Estimated by a model fitted to DFT

At the ML-r2SCAN+rVV10 level, Fm-3m Cu(111) on Fm-3m Rb2O(100) (remark: this method failed a lab check: work of separation) shows a work of interfacial separation of 0.6 J/m^2.
According to ML-r2SCAN+rVV10, P63/m Nb3S4(10-10) on Fd-3m MgCu2(110) has a work of interfacial separation of 1.8 J/m^2.
At the ML-r2SCAN+rVV10 level, Pnma PdSi(101) on P-3m1 CaMg2Sb2(0001) (remark: this method failed a lab check: work of separation) shows a work of interfacial separation of 1.5 J/m^2.
According to ML-r2SCAN+rVV10, YB₁₂ (100) grown on TiAl₃ (112) has a work of interfacial separation of 3.8 J/m^2.
At the ML-r2SCAN+rVV10 level, RbNdO₂ (101̄4) grown on AgCl (110) shows a work of interfacial separation of 0.9 J/m^2.
According to ML-r2SCAN+rVV10, PtGe₂ (110) grown on ZnTe (111)B (remark: this method failed a lab check: work of separation) has a work of interfacial separation of 0.7 J/m^2.
According to ML-r2SCAN+rVV10, P4/mmm PdHg(101) on Pnnm CrB4(001) has a work of interfacial separation of 2.5 J/m^2.
At the ML-r2SCAN+rVV10 level, Zn (0001) grown on ZnO (101̄0) (remark: this method failed a lab check: work of separation) shows a work of interfacial separation of 1.2 J/m^2.
According to ML-r2SCAN+rVV10, bcc W (100) grown on TiSi₂ (010) (Fddd) has a work of interfacial separation of 4.9 J/m^2.
According to ML-r2SCAN+rVV10, the Ce (001)/SnO₂ (100) interface (remark: this method failed a lab check: a work of adhesion's change between two substrates) has a work of separation (WoS) of 5.2 J/m^2.
According to ML-r2SCAN+rVV10, BaPd (010) grown on MgCl₂ (0001) (remark: this method failed a lab check: work of separation) has a work of interfacial separation of 0.3 J/m^2.
At the ML-r2SCAN+rVV10 level, Hf₃AlN (001) grown on DyH₂ (111) shows a work of interfacial separation of 1.8 J/m^2.
According to ML-r2SCAN+rVV10, AlInAs₂ (100) [zincblende (110)] grown on SrZrN₂ (101̄4) has a work of interfacial separation of 0.9 J/m^2.
At the ML-r2SCAN+rVV10 level, the Cr (110)/Sr-terminated SrSnO₃ (010) interface (remark: this method failed a lab check: a work of adhesion's change between two substrates) shows a work of separation (WoS) of 1.4 J/m^2.
At the ML-r2SCAN+rVV10 level, NbIr₃ (111) grown on CoSn (0001) shows a work of interfacial separation of 5.2 J/m^2.
At the ML-r2SCAN+rVV10 level, ZnGeP₂ (110) grown on BaF₂ (110) shows a work of interfacial separation of 0.3 J/m^2.
According to ML-r2SCAN+rVV10, HfRu (110) grown on NaI (110) (remark: this method failed a lab check: work of separation) has a work of interfacial separation of 0.8 J/m^2.
At the ML-r2SCAN+rVV10 level, YNi₂ (111) grown on VB (010) shows a work of interfacial separation of 3.7 J/m^2.
According to ML-r2SCAN+rVV10, Ni₂In₃ (0001) grown on cubic La (111) has a work of interfacial separation of 2.5 J/m^2.
According to ML-r2SCAN+rVV10, Pd₃Sn (100) grown on RbN₃ (001) (remark: this method failed a lab check: work of separation) has a work of interfacial separation of 0.8 J/m^2.
According to ML-r2SCAN+rVV10, NdMg₂ (111) grown on AlTi₄N₃ (0001) has a work of interfacial separation of 2.9 J/m^2.
According to ML-r2SCAN+rVV10, Pt₂Si (101) grown on ZrTe₂ (0001) has a work of interfacial separation of 1.3 J/m^2.
According to ML-r2SCAN+rVV10, Sr₃GaN₃ (0001) grown on cubic C (111) has a work of interfacial separation of 2.7 J/m^2.
At the ML-r2SCAN+rVV10 level, Si (110) grown on LaCrO₃ (100) shows a work of interfacial separation of 2.3 J/m^2.
According to ML-r2SCAN+rVV10, RuO₂ (110) grown on NbB₂ (0001) has a work of interfacial separation of 4.8 J/m^2.
According to ML-r2SCAN+rVV10, Zr₃AlN (001) grown on bcc W (111) has a work of interfacial separation of 3.9 J/m^2.
At the ML-r2SCAN+rVV10 level, Rh₂P (111) grown on Bi₁₂GeO₂₀ (110) (remark: this method failed a lab check: work of separation) shows a work of interfacial separation of 0.9 J/m^2.
At the ML-r2SCAN+rVV10 level, Pt₂Ge (101̄0) grown on NbSe₃ (001) shows a work of interfacial separation of 1.2 J/m^2.
At the ML-r2SCAN+rVV10 level, the Mo (110)/Sr-terminated SrVO₃ (001) interface (remark: this method has passed no lab check, and failed one on pairs that react) shows a work of separation (WoS) of 1.2 J/m^2.
According to ML-r2SCAN+rVV10, TiAl(101) on NaF(110) (rock salt structure) (remark: this method failed a lab check: a work of adhesion's change between two substrates) has a work of separation (WoS) of 0.8 J/m^2.
At the ML-r2SCAN+rVV10 level, Fm-3m Yb(100) on Pm-3m KMgF3(110) (remark: this method failed a lab check: work of separation) shows a work of interfacial separation of 0.9 J/m^2.
According to ML-r2SCAN+rVV10, MgAg (100) grown on Gd₂BiO₂ (001) has a work of interfacial separation of 1.9 J/m^2.